crystal & symmetry & theory & electron density of states mass [m_e] \\
\hline
Cs6Rb2Mg4BiSb3As4 & P-1 & ML-r²SCAN+rVV10 & 0.72 \\